Surrogate-model predictions

Within surrogate HSE06, Fe in place of one Si atom paired with an extra, interstitial Cu atom in α-quartz SiO2 is found to have a binding energy for Fe_Si(0) + Cu_i(+1) → Fe_Si–Cu_i(+1) of 1.99 eV.

Within ML-predicted HSE06, a single Na interstitial next to one Se atom in place of a host O atom in monoclinic HfO2 is found to have a binding energy (positive if they attract) (Fermi level at the host's own trapped hole's level) of -1.66 eV.

A nearest-neighbor pair of a Nb atom occupying an Al site and a Fe_Al substitution in α-Al2O3 was studied in ML-predicted HSE06, where its fixed-charge binding energy (q = +3) equals -0.69 eV.

A nearest-neighbor pair of Y on the Mg site and Na in place of one Mg atom in rock-salt MgO was studied in ML-estimated HSE06, where its binding energy associated with Na_Mg(-1) + Y_Mg(+1) → Na_Mg–Y_Mg(0) equals 0.43 eV.

Within estimated HSE06, a single H interstitial as a nearest neighbour of substitutional Ta on the Zn site in wurtzite ZnO is found to have a pair binding energy (Ta_Zn(+1) + H_i(+1) + 2 e⁻ → Ta_Zn–H_i(0)) of -0.3 eV.

Within surrogate HSE06, interstitial Li next to interstitial Li in zinc-blende GaAs is found to have a E_B (neutral) of -0.12 eV.

Within surrogate HSE06, Ag on Sr's site next to Y on Sr's site in tetragonal SrTiO3 is found to have a fixed-charge binding energy for Ag_Sr(0) + Y_Sr(+1) → Ag_Sr–Y_Sr(+1) of -0.06 eV.

Within surrogate HSE06, the Mo_Ga-Li_i complex in β-Ga2O3 is found to have a binding energy with pair and constituents neutral of 0.08 eV.

A nearest-neighbor pair of La substituting for Si and F substituting for C in 4H-SiC was studied in estimated HSE06, where its binding energy for E_F pinned at the conduction band's bottom equals 2.54 eV.

Substitutional Ga on the S site immediately neighbouring one Ag atom in place of a host Mo atom in 2H-MoS2 (P63/mmc) was studied in surrogate HSE06, where its stabilization energy of the pair in Ag_Mo(-1) + Ga_S(0) → Ag_Mo–Ga_S(-1) equals 1.33 eV.

Within ML-estimated HSE06, a complex of one Zr atom in place of a host Si atom and substitutional O on the N site at nearest-neighbour separation in β-Si3N4 (P63/m) is found to have a binding energy at E_F = mid-gap of 0.71 eV.

The Ag_Ge-In_Ge pair in diamond-cubic Ge (Fd-3m) was studied in ML-estimated HSE06, where its pair binding energy for a Fermi level at the valence band's top equals 0.79 eV.

Within ML-estimated HSE06, the S_Te-Sc_Zn complex in sphalerite ZnTe is found to have a pair binding energy for a Fermi level at the valence band's top of 0.26 eV.

Within ML-predicted HSE06, the Te_Si substitutional defect immediately neighbouring Co at an interstitial site in silicon is found to have a stabilization energy of the pair in Te_Si(+1) + Co_i(+1) → Te_Si–Co_i(+2) of -0.22 eV.

As on the Al site next to a N interstitial in w-AlN was studied in ML-HSE06, where its binding energy (positive if they attract) (As_Al(-2) + N_i(-1) → As_Al–N_i(-3)) equals 1.39 eV.

A complex of a Zn atom occupying a Zr site and an extra, interstitial H atom in HfZrO4 (Pc) (an ordered alloy) was studied in ML-predicted HSE06, where its fixed-charge binding energy for Zn_Zr(+1) + H_i(+1) → Zn_Zr–H_i(+2) equals 0.47 eV.

Within ML-predicted HSE06, H at an interstitial site as a nearest neighbour of Na on the Zn sublattice in crystalline InGaZnO4, with Ga and Zn ordered in rows is found to have a binding energy of the complex formed via Na_Zn(0) + H_i(+1) → Na_Zn–H_i(+1) of 0.46 eV.

Within ML-estimated HSE06, a complex of Li in place of one In atom and a V_In vacancy in zinc-blende InP is found to have a binding energy (positive if they attract) (Fermi level at the conduction band's bottom) of -1.15 eV.

Within surrogate HSE06, the Ga_La-Mn_i pair in hexagonal La2O3 is found to have a fixed-charge binding energy for Ga_La(0) + Mn_i(-1) → Ga_La–Mn_i(-1) of 1.07 eV.

Within estimated HSE06, the 1NN complex of Be at a site normally held by C with the Na-on-C substitution in diamond is found to have a fixed-charge binding energy (q = +2) of 6.28 eV.

The first-neighbour pair formed by the Sn-on-In substitution and interstitial Cu in bixbyite In2O3 was studied in estimated HSE06, where its energy gain upon Sn_In(+1) + Cu_i(+1) → Sn_In–Cu_i(+2) equals -0.3 eV.

Within ML-estimated HSE06, the O vacancy beside Mn in place of one Ti atom in anatase TiO2 is found to have a complex binding energy, Mn_Ti(+2) + v_O(+2) → Mn_Ti–v_O(+4) of -0.27 eV.

The first-neighbour pair formed by W substituting for Ga and one Al atom in place of a host Ga atom in wurtzite GaN was studied in ML-predicted HSE06, where its binding energy with pair and constituents neutral equals -0.01 eV.

Within surrogate HSE06, a complex of interstitial fluorine and an extra, interstitial nitrogen atom in SiGe, ordered as zinc blende (the real alloy is random) is found to have a binding energy (positive if they attract) (F_i(+1) + N_i(-1) → F_i–N_i(0)) of 1.37 eV.